Estimates from a network trained on simulations for materials that may not exist:

When La8Te4BiS3 in R-3m, rhombohedral is calculated with ML-r2SCAN+rVV10, the predicted band-gap energy is 0.00 eV.
When ZrCr2CP in Cmcm, orthorhombic is calculated with ML-r²SCAN, the predicted band-gap energy is 0.00 eV.
We ran ML-r²SCAN on BaAu2Sn4 in P42/mnm and found that its predicted band-gap energy is 0.00 eV.
We ran ML-r²SCAN on Nb2CoOs in P4/mmm, tetragonal and found that its predicted band-gap energy is 0.00 eV.
When Sc4O5 in P6/mmm, hexagonal is calculated with ML-r2SCAN+rVV10, the predicted band-gap energy is 0.00 eV.
When Sr3Cu2O4Br2 in Pmma, orthorhombic is calculated with ML-r2SCAN+U, the predicted band-gap energy is 1.39 eV.
When AlNb3N4 in Pm-3m, cubic is calculated with ML-rev-vdW-DF2, the predicted band-gap energy is 0.00 eV.
When Sc4Pt2In5 in P2/m is calculated with ML-r²SCAN, the predicted band-gap energy is 0.00 eV.